Provenance: each value below was estimated by a machine-learned model emulating the named method, and none was calculated or measured. Some random noise has been added.

Turning to a single vanadium interstitial in the interfacial region of ScNi2Ga/Si (111) (remark: an idealized interface), the ML-predicted r²SCAN segregation energy (minimum dopant energy over interface sites minus its energy within the semiconductor) amounts to -2.08 eV.
If you need the interfacial dopant segregation energy for an extra F atom between lattice sites at the junction of VGe2 and Si (110) (remark: an idealized interface), ML-predicted r²SCAN gives -1.3 eV.
What does ML-predicted r²SCAN give for the solute segregation energy (energy with the dopant at its preferred interface site less that with it in the semiconductor) of the P-on-Si substitution at the buried interface of ErLaO3-covered Si (100) (remark: an idealized interface; a learned potential made the glass)? about -0.6 eV.
The ML-predicted r²SCAN value of the work of separation after relaxation for Ti2N (101) coated with La (111), with Cl at a coverage of 1.67 ML at the boundary (remark: not checked against measurements) is 0.7 J/m^2.
What does ML-predicted HSE06 give for the pairing energy (neutral pair from neutral constituents, positive if bound) of a Ge–Cr defect pair (Ge_{B}–Cr_{i}) in zinc-blende boron arsenide? 0.2 eV.
Modelling a vacancy of F next to Al on Ca's site in CaF2 (Fm-3m) with ML-predicted HSE06, one finds that the pair binding energy for neutral defects (energy cost of separating the pair) is -0.1 eV.
[ML-predicted HSE06] The trap binding energy (last interstitial only, all species neutral, positive if trapped) for the complex formed when a single Al interstitial joins the InV cluster in diamond-cubic Ge (Fd-3m) is 4.1 eV.
With exchange and correlation described by ML-predicted HSE06, the binding energy for neutral defects (> 0 is attractive) for the oxygen-boron pair (O<sub>i</sub>–B<sub>i</sub>) in hafnon (HfO<sub>4</sub>Si) is 5.51 eV.
Based on ML-predicted HSE06, the binding energy (positive if they attract) (between neutral defects) for the complex formed by a hydrogen-for-arsenic substitution and a boron-for-aluminum substitution in zinc-blende aluminium arsenide (F-43m) is estimated at 1.1 eV.
For the complex binding energy (energy cost of separating the pair) for neutral defects for interstitial vanadium neighboring interstitial chromium in cubic ZnTe (F$\bar{4}$3m), the ML-predicted HSE06 value is 3.24 eV.
What does ML-predicted r2SCAN+rVV10 give for the film-substrate work of separation (including relaxation, with the impurity remaining on the surface where it is more stable) of Au (001) on α-cristobalite-structured SiO2 (101) with 1.07 ML of H where the two meet (remark: this method failed a lab check: a work of adhesion's change between two substrates)? 0.5 J/m^2.
When a defect pair of substitutional Li and B in an interstitial position (Li_Ge–B_i) in diamond-cubic Ge is treated with ML-predicted HSE06, the binding energy of the complex (energy cost of separating the pair) for neutral defects is about 4.2 eV.
Property: solute segregation energy (energy with the dopant at its preferred interface site less that with it in the semiconductor); system: an extra Zn atom between lattice sites sitting between the WSi2 (MoSi2 type) film and the Ge (100) surface (remark: an idealized interface); ML-predicted r²SCAN value: -2.1 eV.
The predicted relaxed separation work for the CuAu (101)/tetragonal zirconia-structured ZrO2 (001) stack with H at 0.55 monolayer coverage between the layers (remark: this method failed a lab check: a work of adhesion's change between two substrates), using ML-predicted r2SCAN+rVV10, is 0.65 J/m^2.
For the Sr_{Sc}–S_{O} complex in cubic Sc2O3, ML-predicted HSE06 gives the binding energy of the complex (neutral defects, energy cost of separating the pair) as 0.6 eV.
In ML-predicted r²SCAN, the relaxed work of adhesion associated with the Cu (111)/Ti-terminated TiB2 (0001) junction incorporating B at an areal density of 9.8 nm^-2 (remark: not checked against measurements) is 3.8 J/m^2.
For Sb (0001) on V-terminated SrVO3 (001) with an amount of H equivalent to 1.17 ML between them (remark: this method has passed no lab check, and failed one on pairs that react), ML-predicted r2SCAN+rVV10 gives the relaxed work of separation as 0.54 J/m^2.
